Task: estimate the ML-r2SCAN result for TiCu12PbO16 (P21, monoclinic).
Answer: r2SCAN-BTE orientationally averaged lattice thermal conductivity at room temperature in the isotopically pure limit 4.6 W/mK